Surrogate-model predictions (not calculations):

| formula | symmetry | method | shear modulus [GPa] |
|---|---|---|---|
| Fe$_2$GaMn$_4$Mg$_2$ | C2/m | ML-r²SCAN | 46.9 |
| BaK$_2$SiTe$_4$ | P$\bar{4}$2$_1$c | ML-r²SCAN+rVV10 | 10.8 |
| ZrAg4Ir | Cmmm | ML-r²SCAN | 46.3 |
| Bi$_9$Te$_3$RhI$_9$F$_{16}$ | I2$_1$2$_1$2$_1$ | ML-r²SCAN+rVV10 | 12.5 |
| Sn$_2$Zn$_7$MgPb$_2$O$_8$ | P1 | ML-r²SCAN | 22.7 |
| CaYbAl12Ni2 | R3m | ML-r²SCAN | 59 |
| Sr$_2$GeAsN | P2$_1$/m | ML-r²SCAN+rVV10 | 27.9 |
| Hf$_2$Zr$_2$SiSb$_4$Os$_3$Pd$_2$ | R3m | ML-r²SCAN | 65 |